A fitted model's guesses

At the ML-r2SCAN+rVV10 with HSE06 band edges level, a Li substitutional on Cd in ordered Cd0.75Zn0.25Te in P-43m, #215 (remark: further charges may be stable) shows an acceptor ionization energy (-1/0) of 0.07 eV.
According to ML-DFT (r2SCAN), RuTb2O6 in C2/c, #15 has an effective hole mass of 7.0 m_0.
According to ML-r2SCAN+rVV10 with HSE06 band edges, TaN(10-10) (P-6m2) on orthorhombic LaAsTe(101) (remark: this method failed a lab check) has a Schottky barrier to the conduction band of 0.44 eV.
According to ML-r2SCAN+rVV10, Ge2Te3 in C2 has a shear modulus μ of 8.5 GPa.
At the ML-hybrid DFT (HSE06) level, K12SiSn2Te12 in P2/m, #10 shows a high-frequency dielectric constant ε_∞ of 4.37.
According to ML-HSE06 + SOC, InAs0.1875P0.6875Sb0.125/AlSb0.625P0.375, pseudomorphic on In0.875Al0.125As(001) (remark: this method failed a lab check) has a conduction band offset E_c(AlP0.375Sb0.625) − E_c(InAs0.1875P0.6875Sb0.125) of 0.62 eV.
At the ML-r2SCAN with HSE06 band edges level, NiAs2 on diamond(110) (remark: this method failed a lab check) shows a Schottky barrier to the conduction band of 4.08 eV.
According to ML-hybrid DFT (HSE06), F on O's site in MgGa2O4 in P4122 (remark: further charges may be stable) has a (0/+1) charge transition level above the VBM of 4.73 eV.